Neural-network predictions for real and hypothetical materials (not first-principles results):

When a film of V3B2(100) on MnBi(10-11) is calculated with ML-r²SCAN+rVV10, the shortest distance across is 2.14 Å. When I4/mmm In(101) on Pnma MoO3(100) is calculated with ML-r²SCAN+rVV10, the shortest distance across is 2.28 Å. When a film of KZnF3(100) on Ba3Nb2O8(01-12) is calculated with ML-r²SCAN+rVV10, the shortest distance across is 1.87 Å. When R-3c LaAlO3(10-14) on P-3m1 MgI2(0001) is calculated with ML-r²SCAN+rVV10, the shortest distance across is 3.24 Å. When a film of trigonal La2O3(0001) on MgNb2O6(100) is calculated with ML-r²SCAN+rVV10, the shortest distance across is 1.95 Å. We ran ML-r²SCAN+rVV10 on I4/mmm TiAl3(101) on P42/nmc HfO2(100), fit 2 and found that its shortest distance across is 1.84 Å. When a film of Gd3NbO7(010) on TeO2(101) is calculated with ML-r²SCAN+rVV10, the shortest distance across is 1.93 Å. We ran ML-r²SCAN+rVV10 on a film of Gd3NbO7(100) on V8N(110), coincidence cell 2 and found that its shortest distance across is 1.91 Å. When a film of BP(111)B on Sb2Te2Se(0001) is calculated with ML-r²SCAN+rVV10, the shortest distance across is 2.67 Å. When a film of Sb(0001) on MgAl2O4(100), coincidence cell 3 is calculated with ML-r²SCAN+rVV10, the shortest distance across is 2.32 Å. We ran ML-r²SCAN+rVV10 on Pnma ZrPtGe(001) on P-3m1 CaMg2Sb2(10-11) and found that its shortest distance across is 2.57 Å. We ran ML-r²SCAN+rVV10 on a film of PdAs2(110) on ZnSnF6(01-12) and found that its shortest distance across is 2.22 Å.